# Surrogate-model predictions for possibly hypothetical materials

[ML-r²SCAN] Zn2Ge2SbP3 [C2]: rigidity modulus = 47 GPa
[ML-r²SCAN] monoclinic Ac3YAu8O18 (actinium yttrium gold oxide) [P2/c]: rigidity modulus = 37 GPa
[ML-r²SCAN+U] ZnCr3(TeO4)6 [R3]: rigidity modulus = 67 GPa
[ML-r²SCAN] tetragonal Sr3Cu2Si6Ni5 [P4/mmm]: rigidity modulus = 50 GPa
[ML-r²SCAN] orthorhombic CaAl4S7 (calcium aluminum sulfide) [Pmn21]: rigidity modulus = 15 GPa
[ML-r²SCAN+rVV10] C14H18Br2Ni2Pd [P-1]: rigidity modulus = 6 GPa
[ML-r²SCAN] Se3Mg3IrGe2 [P-62m]: rigidity modulus = 36 GPa
[ML-r²SCAN] cubic Hf7Ni6Ge6H8 [Fm-3m]: rigidity modulus = 87 GPa
[ML-r²SCAN+rVV10] rhombohedral Zr10In5B3N12 [R3]: rigidity modulus = 61 GPa
[ML-r²SCAN] CrPtO2N [C2/m]: rigidity modulus = 106 GPa
[ML-r²SCAN] V3Co20Ge6 [P4/m]: rigidity modulus = 93 GPa
[ML-r²SCAN] orthorhombic Nb3Te2 (niobium telluride) [Aem2]: rigidity modulus = 31 GPa
[ML-r²SCAN+U] tetragonal Sm2O2(CO3) (samarium dioxycarbonate) [P-421m]: rigidity modulus = 60 GPa
[ML-r²SCAN] orthorhombic ordered ZrGa1.5Al1.5 [Pmmm]: rigidity modulus = 54 GPa
[ML-r²SCAN+rVV10] C16H18P4Na2O12W2 [P-1]: rigidity modulus = 9 GPa
[ML-r²SCAN] monoclinic Mg2BiZrO6 (magnesium bismuth zirconium oxide) [P21/c]: rigidity modulus = 71 GPa
[ML-r²SCAN] rhombohedral Zr30RuGe18Co5 [R-3m]: rigidity modulus = 75 GPa
[ML-r²SCAN] tetragonal Ba-Ag-Zn-Al compound Ba2AgZn3Al4 [P-4m2]: rigidity modulus = 29 GPa
[ML-r²SCAN] monoclinic Ba5Ta2Mn3O14 (barium tantalum manganese oxide) [P21/c]: rigidity modulus = 70 GPa
[ML-r²SCAN] rhombohedral LaRh4Po8 [R-3m]: rigidity modulus = 21 GPa
[ML-r²SCAN] tetragonal K3Cu2I6 (potassium copper iodide) [I4/mmm]: rigidity modulus = 7 GPa
[ML-r²SCAN] triclinic Ba8CaSi43Au5 [P1]: rigidity modulus = 43 GPa
[ML-r²SCAN] orthorhombic Mg-Zn-Sn compound Mg2ZnSn2 [Ibam]: rigidity modulus = 15 GPa
[ML-r²SCAN] Li5Sc5Zn2Si6N16 [P1]: rigidity modulus = 91 GPa
[ML-r²SCAN] tetragonal AlCrSnO6 (aluminum chromium tin oxide) [P42nm]: rigidity modulus = 111 GPa
[ML-r²SCAN] SrScPt2Al [I-4m2]: rigidity modulus = 27 GPa
[ML-r²SCAN] monoclinic Mg4Pd4Si3 (magnesium palladium silicide) [C2/c]: rigidity modulus = 44 GPa
[ML-r²SCAN+rVV10] Sr2CaAl4Ga2O12 [C2/c]: rigidity modulus = 48 GPa
[ML-r²SCAN] Ni2Pd2Au [I4/mmm]: rigidity modulus = 57 GPa
[ML-r²SCAN] orthorhombic Ti2NiSi2 (titanium nickel silicide) [Immm]: rigidity modulus = 103 GPa
[ML-r²SCAN+rVV10] BaCdThTe4 [P-3m1]: rigidity modulus = 11 GPa
[ML-r²SCAN] monoclinic Gd4Lu2Al9SiO23N [C2]: rigidity modulus = 109 GPa